Read every value below as a machine-learned estimate of what the stated method would give, not as a calculation or measurement. Some random noise has been added.

ML-estimated r²SCAN puts the energy of segregation (dopant at the optimal interface site minus dopant in the semiconductor) for substitutional As at the boundary between Ge (110) and a film of Pt (remark: an idealized interface) at -1.3 eV.
ML-estimated HSE binding energy Eb (positive = bound) for neutral pair from neutral constituents for substitutional cadmium paired with substitutional cadmium in diamond-cubic Ge (Fd-3m): about 0.82 eV.
The segregation energy (negative when the best interface site is more stable than a site inside the semiconductor) obtained with ML-estimated r²SCAN for the In (body-centred tetragonal)/SiGe (001) interface with the Ti_i defect (remark: an idealized interface) is -1.5 eV.
Result for Bi substituting for Ge at the buried interface of Cr-covered Ge (111) (remark: an idealized interface), ML-estimated r²SCAN level, segregation energy (minimum dopant energy over interface sites minus its energy within the semiconductor): about -0.85 eV.
The short answer is that the ML-estimated HSE association energy (neutral pair from neutral constituents, positive = bound) for a defect pair of aluminum replacing zinc and bismuth replacing sulfur (Al_Zn–Bi_S) in cubic ZnS is 2.9 eV.
Result for Ta (110) bonded to Fe2P-structured Pd2Si (10-11) with O at 2.3 atoms per nm² in between (remark: not checked against measurements), ML-estimated r²SCAN level, work of adhesion (energy per area to part the interface into relaxed surfaces, leaving the impurity where the energy is lower): about 2.6 J m⁻².
Using ML-estimated r2SCAN+rVV10, we find that the relaxed separation work for a layer of Tl (0001) on a substrate of scheelite-structured LiYF4 (112) with B at an areal density of 5.0 nm^-2 sandwiched between them (remark: this method failed a lab check: a work of adhesion's change between two substrates) is 0.32 J m⁻².
For a S(O)-Ta(N) pair in sinoite (Si2N2O), ML-estimated HSE gives the binding energy (neutral pair from neutral constituents, positive = bound) as 0.93 eV.
For a system consisting of the F_i defect bound to a complex of one vacancy and one N on adjoining lattice sites in diamond cubic Si (Fd-3m), the ML-estimated HSE trapping energy (energy released when the neutral cluster binds one more neutral interstitial) is 3.06 eV.
Applied to Ga (010) on ζ-Fe2N-structured W2C (111) with a sheet density of 8.8e14 N atoms per cm² between them (remark: not checked against measurements), ML-estimated r²SCAN gives the work of adhesion (energy per area to part the interface into relaxed surfaces, leaving the impurity where the energy is lower) as 1.70 J m⁻².
For a system consisting of silicon containing one Cu atom in an interstitial position attached to the dopant-decorated vacancy ZnV (remark: all defects neutral), the ML-estimated HSE incremental interstitial binding energy is 3.26 eV.
Density functional theory with ML-estimated r²SCAN puts the best-site segregation energy (interface minus semiconductor interior) for Sr5Ge3 (relaxed from COD 8101451) on Ge (110) with a single Ga atom replacing Ge at the interface (remark: an idealized interface) at -0.8 eV.
Estimated binding energy of the complex (positive = bound) for neutral defects for an aluminum–hydrogen defect pair (Al_Sn–H_O) in α-SnO (ML-estimated HSE): 0.6 eV.
ML-estimated HSE predicts the sequential binding energy (energy with which the preformed neutral cluster holds one further neutral interstitial) for a vacancy decorated with two Se on adjacent substitutional sites in diamond cubic Si (Fd-3m) with an extra Al atom between lattice sites attached to be 4.1 eV.
For a system consisting of the Mn_Si-Sb_Ge associate in zinc-blende Si0.5Ge0.5 (F-43m, cubic, an ordered alloy), the ML-estimated HSE E_b for neutral pair from neutral constituents (energy released on pairing) is 1.6 eV.
The value we adopt for the ML-estimated HSE association energy (neutral defects, energy released on pairing) of a Zr substitutional on Zn next to a vacancy on the Se sublattice (Zr$_{Zn}$–V$_{Se}$) in zinc-blende ZnSe (F$\bar{4}$3m, cubic) is 1.3 eV.
Here the work of separation for a film of Pd (111) on tugarinovite-structured MoO2 (-101) with Cr at a coverage of 1/4 ML at the interface (remark: this method has passed no lab check, and failed one on pairs that react) is given by ML-estimated r2SCAN+rVV10 as 2.35 J m⁻².
